Output of a DFT surrogate for real and hypothetical materials:

Compound  Space group  Theory  Remark  Maximum zone-center phonon frequency (no LO-TO splitting) [cm-1]
Mg3Nb2O8  Cmce, orthorhombic  ML-r²SCAN  without LO-TO splitting  886
Mo4InB4  Pmmn, orthorhombic  ML-r²SCAN  without LO-TO splitting  768
Sc3Ga  P63/mmc, hexagonal  ML-r²SCAN  without LO-TO splitting  238
SrYAlTiO6  P21, monoclinic  ML-HSE06  without LO-TO splitting  813
Fe2AsPd8Ru2Rh3  Cm  ML-r²SCAN  without LO-TO splitting  258
Cs2Ba3Te4O12  Cmmm, orthorhombic  ML-r2SCAN+rVV10  without LO-TO splitting  806
AgVTeO6  Cc, monoclinic  ML-r2SCAN+U  without LO-TO splitting  819
CaCu3Al2Sb2O12  Pn-3, cubic  ML-r²SCAN  without LO-TO splitting  752
Na4Mg2Zr2Se3S7  P1, triclinic  ML-r²SCAN  without LO-TO splitting  420
Y2PdZn7  P-4m2  ML-r²SCAN  without LO-TO splitting  223
Li2Al(HAsO3)2·2H2O  C2/m, monoclinic  ML-r2SCAN+U  without LO-TO splitting  3633
Ba3Ta2SbPS12  C2/c  ML-r2SCAN+rVV10  without LO-TO splitting  560
Hg2GaSbO6  R3, rhombohedral  ML-r²SCAN  without LO-TO splitting  680
Sr3Sn2As4  C2/c, monoclinic  ML-r2SCAN+rVV10  without LO-TO splitting  235
Ti3PdO8  Cmmm  ML-r²SCAN  without LO-TO splitting  790
SrCuTe2  Cmcm, orthorhombic  ML-r²SCAN  without LO-TO splitting  184